Surrogate-model predictions for real and hypothetical materials

- triclinic C10H14PbN8O2 (space group No. 2): ML-r2SCAN+rVV10 single-crystal elastic constant C44 8 GPa
- monoclinic Y2Ru2Sn2C (space group No. 12): ML-r²SCAN single-crystal elastic constant C44 52 GPa
- rhombohedral ScIn2GeO5 (space group No. 166): ML-r²SCAN single-crystal elastic constant C44 27 GPa
- cubic TaMnMgZn (space group No. 216): ML-r²SCAN single-crystal elastic constant C44 96 GPa
- triclinic Ti6Ni6P11O44 (space group No. 2): ML-r2SCAN+U single-crystal elastic constant C44 65 GPa
- tetragonal La2AgPt4Si3 (space group No. 115): ML-r²SCAN single-crystal elastic constant C44 45 GPa
- SrPt2CuSi2 (space group P212121): ML-r²SCAN single-crystal elastic constant C44 50 GPa
- YRhPt (space group P-62m): ML-r²SCAN single-crystal elastic constant C44 64 GPa
- orthorhombic Ga15Co2PdRh12 (space group No. 38): ML-r²SCAN single-crystal elastic constant C44 74 GPa
- MgAgAs (space group F-43m): ML-r²SCAN single-crystal elastic constant C44 34 GPa
- tetragonal Cu3BTe4 (space group No. 121): ML-r2SCAN+rVV10 single-crystal elastic constant C44 30 GPa
- Tm2Te3 (space group Fddd): ML-r2SCAN+rVV10 single-crystal elastic constant C44 25 GPa
- triclinic NaFe(AsO4)(OH) (space group No. 2): ML-r2SCAN+U single-crystal elastic constant C44 46 GPa
- GeYAgGa (space group F-43m): ML-r²SCAN single-crystal elastic constant C44 35 GPa
- SrCu2Ga2 (space group I4/mmm): ML-r²SCAN single-crystal elastic constant C44 34 GPa
- Mn2ScWO6 (space group P1): ML-r2SCAN+U and HSE06 single-crystal elastic constant C44 67 GPa